Learned estimates of DFT results:

Zr3Rh2PdZnIn2 [Amm2] by ML-r²SCAN => resistivity times mean free path 18.7 ×10⁻¹⁶ Ω m²
Ga2La6NO [Fm-3m] by ML-r2SCAN+rVV10 => resistivity times mean free path 21.1 ×10⁻¹⁶ Ω m²
La-Sc-Ru compound La2ScRu [Pnma] by ML-r²SCAN => resistivity times mean free path 30.6 ×10⁻¹⁶ Ω m²
Ni-Pd-Ga compound Ni2Pd3Ga4 [Cmce] by ML-r²SCAN => resistivity times mean free path 14.4 ×10⁻¹⁶ Ω m²
Zr-Fe-Rh compound Zr4FeRh3 [P4/mmm] by ML-r²SCAN => resistivity times mean free path 11.0 ×10⁻¹⁶ Ω m²
hafnium vanadium chromium carbide Hf3V2Cr3C8 [R3m] by ML-r²SCAN => resistivity times mean free path 42.1 ×10⁻¹⁶ Ω m²
Sr-Cu-Zn compound Sr3Cu4Zn2 [C2/m] by ML-r²SCAN => resistivity times mean free path 16.1 ×10⁻¹⁶ Ω m²
Ta-V-W compound TaVW2 [Immm] by ML-r²SCAN => resistivity times mean free path 7.0 ×10⁻¹⁶ Ω m²
ruthenium aluminum phosphide Ru4Al3P [Pmmm] by ML-r²SCAN => resistivity times mean free path 10.0 ×10⁻¹⁶ Ω m²
Ti8Co12Si5Ge15 [R3m] by ML-r²SCAN => resistivity times mean free path 42.2 ×10⁻¹⁶ Ω m²
V-Co-Ga compound VCo4Ga3 [I4/mmm] by ML-r²SCAN => resistivity times mean free path 19.6 ×10⁻¹⁶ Ω m²
Sb8SiSnY4 [I4122] by ML-r2SCAN+rVV10 => resistivity times mean free path 29.1 ×10⁻¹⁶ Ω m²
Pd4CuAg [P4/mmm] by ML-r²SCAN => resistivity times mean free path 8.2 ×10⁻¹⁶ Ω m²
MgTi4Mn [R-3m] by ML-r²SCAN => resistivity times mean free path 23.8 ×10⁻¹⁶ Ω m²
ScZrSi6 [P4/mmm] by ML-r²SCAN => resistivity times mean free path 13.2 ×10⁻¹⁶ Ω m²
Ca4Ti2Ru3Zr3 [P1] by ML-r²SCAN => resistivity times mean free path 26.8 ×10⁻¹⁶ Ω m²